The ML-estimated atomic volume Ω of Ca<sub>2</sub>CeIrO<sub>6</sub> (P2<sub>1</sub>/c, no. 14) is 12.84 Å^3 at ambient temperature.
CoSnF4 (RT): ML-estimated volume per atom = 14.01 Å³ per atom
Does anyone have the ML-estimated average atomic volume of NaMn<sub>1.98</sub>Cd<sub>0.02</sub>Br<sub>5</sub> handy?
It's 29 Å³.
As discussed, the ML-estimated average atomic volume of Yb<sub>2</sub>B<sub>5</sub>F<sub>21</sub> is 12.66 Å³.